Machine-learning estimates, not calculations

P4/nmm CuMnAs(001) on Im-3m Li(110) was studied in estimated r²SCAN+rVV10, where its interfacial work of separation equals 2.2 J/m².
cubic BaNbO3(110)/hexagonal Pd2Ge(10-10) was studied in estimated r²SCAN+rVV10, where its interfacial work of separation equals 1.4 J/m².
Within estimated r²SCAN+rVV10, hexagonal Zr(0001)/rhombohedral Bi2Se3(0001) (remark: this method failed a lab check: work of separation) is found to have an interfacial work of separation of 2.5 J/m².
Within estimated r²SCAN+rVV10, P213 RuSi(110) on I4/mmm Na4OI2(001) is found to have an interfacial work of separation of 0.4 J/m².
Within estimated r²SCAN+rVV10, orthorhombic Zn2PN3(100)/rhombohedral Sr3V2O8(01-12) is found to have an interfacial work of separation of 1.1 J/m².
Within estimated r²SCAN+rVV10, P-3m1 Ta2C(0001) on Ibam Ti6Ge5(010) is found to have an interfacial work of separation of 4.3 J/m².
I-42d CuGaTe2(103) on P63/mmc MgMoN2(10-10) was studied in estimated r²SCAN+rVV10, where its interfacial work of separation equals 1.3 J/m².
Within estimated r²SCAN+rVV10, I4/mmm Ba2ZrS4(001) on Pnma Sr2Si(100) is found to have an interfacial work of separation of 0.9 J/m².
Within estimated r²SCAN+rVV10, trigonal PtTe2(0001)/tetragonal Fe2B(101) is found to have an interfacial work of separation of 1.5 J/m².
cubic LuRh2(110)/tetragonal Nb3B2(110) was studied in estimated r²SCAN+rVV10, where its interfacial work of separation equals 4.8 J/m².
Within estimated r²SCAN+rVV10, cubic NbIr3(111)/hexagonal TaB2(0001) is found to have an interfacial work of separation of 5.8 J/m².
Im-3m Nb(110) on P63/m Ti3Se4(10-10) was studied in estimated r²SCAN+rVV10, where its interfacial work of separation equals 2.2 J/m².